| compound | space group | functional | elastic modulus c11 [GPa] |
|---|---|---|---|
| K2B2O7 | C2/c | ML-r²SCAN | 71 |
| monoclinic Sr4Ga2O7 | P21/c, no. 14 | ML-r²SCAN | 136 |